Estimates, from a fitted model

# ML-estimated Debye characteristic temperature [kelvin]; ML-estimated formation enthalpy [eV/atom]; ML-estimated room-temperature thermal conductivity [W/(cm K)]; ML-estimated highest phonon frequency [cm-1]; ML-estimated volume per atom [Å³]
CsCuO$_{4}$V 266, -2.01, 0.018, 930, 16.83
Nb$_{5}$SiHf$_{2}$ 317, -0.33, 0.12, 340, 18.36
Pr$_{0.98}$Sb$_{0.81}$Te$_{1.01}$S$_{0.2}$ 226, -1.40, 0.076, 220, 29.2
InTl$_{0.1}$Cu$_{0.9}$S$_{2}$ 261, -0.60, 0.025, 340, 21.4
CuTeAs 221, -0.07, 0.030, 240, 24.3
Ge2Se3 171, -0.34, 0.020, 320, 26.2
FeSi3Yb 409, -0.51, 0.10, 430, 15.66
LaSi$_{2}$Ge$_{2}$ 322, -0.44, 0.24, 380, 20.8
HoIr3Au2 233, -0.29, 0.14, 220, 17.33
In$_{0.92}$Pb$_{0.08}$ (space group Fm$\bar{3}$m) 111, -0.04, 0.28, 120, 26.4
RbMn$_{2}$As$_{12}$ 209, -0.17, 0.014, 300, 24.8
LuFe4Ag 304, -0.07, 0.13, 310, 15.07
Co17Se15 300, -0.33, 0.042, 270, 15.94
Ag$_{2}$Os$_{2}$O$_{7}$ 251, -0.78, 0.022, 740, 12.65
V15Ga2S15 (space group Pm-3m) 429, -1.06, 0.034, 410, 15.35
Ta5GeB2 417, -0.62, 0.26, 570, 14.10